## rhombohedral ScSbO3 (#148), at T = 300 K
ML-DFT-r2SCAN results
frequency below which heat is carried (90%): 130 cm-1

## Al2CdTe2S3 (P-3m1), at 300 K
ML-r2SCAN+rVV10 results
frequency below which heat is carried (90%): 154 cm-1

## Al2SbP (I-42d), at 300 K
ML-DFT-r2SCAN results
frequency below which heat is carried (90%): 106 cm-1

## trigonal BaPdMnO6 (#149), at T = 300 K
ML-DFT-r2SCAN results
frequency below which heat is carried (90%): 194 cm-1

## tetragonal GeZnO4 (#105), at T = 300 K
ML-r2SCAN+U results
frequency below which heat is carried (90%): 183 cm-1

## monoclinic VGeO3 (#15), at T = 300 K
ML-r2SCAN+U results
frequency below which heat is carried (90%): 176 cm-1

## monoclinic Ba2Ag3VO6 (#12), at T = 300 K
ML-DFT-r2SCAN results
frequency below which heat is carried (90%): 212 cm-1

## La2Hf15S26O7 (C2/m), at 300 K
ML-DFT-r2SCAN results
frequency below which heat is carried (90%): 135 cm-1

## monoclinic Y2GeO5 (#14), at T = 300 K
ML-DFT-r2SCAN results
frequency below which heat is carried (90%): 187 cm-1

## cubic Sr2GeTcO6 (#225), at T = 300 K
ML-DFT-r2SCAN results
frequency below which heat is carried (90%): 281 cm-1

## monoclinic Pb2Au4O8(O2) (#12), at T = 300 K
ML-r2SCAN+rVV10 results
frequency below which heat is carried (90%): 165 cm-1

## FeGeF7 (C2221), at 300 K
ML-r2SCAN+U results
frequency below which heat is carried (90%): 210 cm-1

## HgAsP (Pna21), at 300 K
ML-DFT-r2SCAN results
frequency below which heat is carried (90%): 109 cm-1

## tetragonal Sr3BHO4 (#140), at T = 300 K
ML-DFT-r2SCAN results
frequency below which heat is carried (90%): 250 cm-1

## Ba2As3O8 (C2/m), at 300 K
ML-r2SCAN+U results
frequency below which heat is carried (90%): 204 cm-1

## tetragonal Ag2MnGeS4 (#82), at T = 300 K
ML-DFT-r2SCAN results
frequency below which heat is carried (90%): 113 cm-1

## orthorhombic CuGaMoO5 (#61), at T = 300 K
ML-DFT-r2SCAN results
frequency below which heat is carried (90%): 193 cm-1

## trigonal CsCrIrW3O15 (#149), at T = 300 K
ML-DFT-r2SCAN results
frequency below which heat is carried (90%): 319 cm-1

## rhombohedral ThMg9H42Ir6Os (#166), at T = 300 K
ML-DFT-r2SCAN results
frequency below which heat is carried (90%): 126 cm-1

## Ga31SbO48 (P1), at 300 K
ML-DFT-r2SCAN results
frequency below which heat is carried (90%): 148 cm-1

## monoclinic Ni16CoSi7O32 (#8), at T = 300 K
ML-r2SCAN+U results
frequency below which heat is carried (90%): 156 cm-1

## rhombohedral SiNi3Ge2O9 (#166), at T = 300 K
ML-r2SCAN+U results
frequency below which heat is carried (90%): 184 cm-1

## trigonal MgTeGe (#156), at T = 300 K
ML-r2SCAN+rVV10 results
frequency below which heat is carried (90%): 91 cm-1

## tetragonal Ag2MgGeSe4 (#121), at T = 300 K
ML-DFT-r2SCAN results
frequency below which heat is carried (90%): 126 cm-1